Machine-learning estimates, not calculations

compound, theory, remark, result
film of C15 LuIr2 (100) on orthorhombic zinc silicon nitride (010), ML-predicted r2SCAN+rVV10, this method failed a lab check: work of separation, work per unit area to separate the interface into two free surfaces 2.9 J m⁻²
film of tantalum nitride (10-10) (P-62m) on L12 VIr3 (110), ML-predicted r2SCAN+rVV10, -, work per unit area to separate the interface into two free surfaces 5 J m⁻²
film of orthorhombic SrSn (111) on cubic Ba3SnO (110), ML-predicted r2SCAN+rVV10, -, work per unit area to separate the interface into two free surfaces 0.7 J m⁻²
thallium (0001) on niobium nitride (001), ML-predicted r2SCAN+rVV10, "this method has passed no lab check, and failed one on pairs that react", reversible work per unit area to separate the interface into two free surfaces 1 J m⁻²
Imma Ca3GeO(110) on P63/mmc ScAl3C3(0001), ML-predicted r2SCAN+rVV10, -, work per unit area to separate the interface into two free surfaces 2 J m⁻²
film of CsCl-type NdCd (100) on silica (100) (I-42d), ML-predicted r2SCAN+rVV10, this method failed a lab check: work of separation, work per unit area to separate the interface into two free surfaces 2.7 J m⁻²
film of orthorhombic Cu2SnTe3 (010) on tetragonal barium orthoplumbate (110), ML-predicted r2SCAN+rVV10, this method failed a lab check: work of separation, work per unit area to separate the interface into two free surfaces 0.7 J m⁻²
film of cubic iridium (111) on rhombohedral lanthanum aluminate (0001), ML-predicted r2SCAN+rVV10, this method failed a lab check: work of separation, work per unit area to separate the interface into two free surfaces 1.1 J m⁻²
film of tetragonal SrGa4 (103) on rhombohedral KErTe2 (10-11), ML-predicted r2SCAN+rVV10, this method failed a lab check: work of separation, work per unit area to separate the interface into two free surfaces 0.7 J m⁻²
film of AlB2-type ytterbium disilicide (11-21) on α-Al (100), ML-predicted r2SCAN+rVV10, -, work per unit area to separate the interface into two free surfaces 1.8 J m⁻²
film of ferroelectric orthorhombic hafnium oxide (100) on trirutile magnesium bismuthate (100), ML-predicted r2SCAN+rVV10, -, work per unit area to separate the interface into two free surfaces 1.9 J m⁻²
film of hexagonal zinc oxide (10-10) on cubic cesium hexafluorogermanate (111), ML-predicted r2SCAN+rVV10, -, work per unit area to separate the interface into two free surfaces 0.5 J m⁻²
film of cubic potassium hexachloropalladate(IV) (100) on tetragonal HgCdTe2 (001) [zincblende (100)], ML-predicted r2SCAN+rVV10, -, work per unit area to separate the interface into two free surfaces 0.2 J m⁻²
film of cubic aluminum antimonide (100) on rhombohedral CuRhO2 (01-12), ML-predicted r2SCAN+rVV10, -, work per unit area to separate the interface into two free surfaces 2 J m⁻²
film of orthorhombic YCuS2 (100) on PbFCl-type lanthanum fluorosulfide (001), ML-predicted r2SCAN+rVV10, -, work per unit area to separate the interface into two free surfaces 0.9 J m⁻²
film of orthorhombic SrNbO3 (101) on NaCl-type erbium arsenide (100), ML-predicted r2SCAN+rVV10, -, work per unit area to separate the interface into two free surfaces 2.2 J m⁻²
film of cubic FeNi3 (110) on orthorhombic indium monosulfide (100), ML-predicted r2SCAN+rVV10, this method failed a lab check: work of separation, work per unit area to separate the interface into two free surfaces 2.3 J m⁻²
ruthenium aluminide (110) on tungsten disilicide (001), ML-predicted r2SCAN+rVV10, "this method has passed no lab check, and failed one on pairs that react", reversible work per unit area to separate the interface into two free surfaces 4.2 J m⁻²
film of α-Al (100) on orthorhombic chrome carbide (100), ML-predicted r2SCAN+rVV10, -, work per unit area to separate the interface into two free surfaces 3.9 J m⁻²
film of titanium disilicide (001) (Fddd) on rhombohedral MgB9N (0001), ML-predicted r2SCAN+rVV10, this method failed a lab check: work of separation, work per unit area to separate the interface into two free surfaces 3 J m⁻²
magnesium (0001) on calcium titanate (100), ML-predicted r2SCAN+rVV10, this method failed a lab check: a work of adhesion's change between two substrates, reversible work per unit area to separate the interface into two free surfaces 0.9 J m⁻²
P4/mmm Sr2Nb5O9(001) on P4/mmm BaNb7O9(001), ML-predicted r2SCAN+rVV10, -, work per unit area to separate the interface into two free surfaces 2.6 J m⁻²
film of monoclinic molybdenum dioxide (100) on CaCu5-type YCo5 (10-10), ML-predicted r2SCAN+rVV10, -, work per unit area to separate the interface into two free surfaces 2.2 J m⁻²
film of cubic rubidium sulfide (110) on perovskite yttrium scandate (001), ML-predicted r2SCAN+rVV10, -, work per unit area to separate the interface into two free surfaces 0.9 J m⁻²
film of monoclinic molybdenum dioxide (010) on hexagonal molybdenum diselenide (0001), ML-predicted r2SCAN+rVV10, this method failed a lab check: work of separation, work per unit area to separate the interface into two free surfaces 0.3 J m⁻²
Pm-3n Nb3Au(100) on P-6m2 MoP(10-11), ML-predicted r2SCAN+rVV10, -, work per unit area to separate the interface into two free surfaces 3.8 J m⁻²
P63/mmc Ti(10-10) on I-42m V3S(100), ML-predicted r2SCAN+rVV10, -, work per unit area to separate the interface into two free surfaces 4.4 J m⁻²
film of fcc rhodium (100) on L12 VRh3 (110), ML-predicted r2SCAN+rVV10, -, work per unit area to separate the interface into two free surfaces 5.6 J m⁻²
film of hexagonal Nb2AlC (0001) on tetragonal tin (100), ML-predicted r2SCAN+rVV10, -, work per unit area to separate the interface into two free surfaces 3.4 J m⁻²
P4/mmm CoPt(101) on P-31m Ta2N(11-2-1), ML-predicted r2SCAN+rVV10, -, work per unit area to separate the interface into two free surfaces 4.2 J m⁻²
Cm AlGa3N4(010) [wurtzite (11-20)] on Fm-3m PrN(100), ML-predicted r2SCAN+rVV10, -, work per unit area to separate the interface into two free surfaces 2.2 J m⁻²
film of orthorhombic strontium pyrotantalate (010) on tetragonal AlInP2 (112) [zincblende (110)], ML-predicted r2SCAN+rVV10, -, work per unit area to separate the interface into two free surfaces 1.1 J m⁻²